F₈GdRh₂ [I422] was studied in ML-r2SCAN, where its degree of transport spin polarisation equals 91 %.
RuVWY [P3̄m1] was studied in ML-r2SCAN, where its degree of transport spin polarisation equals -4 %.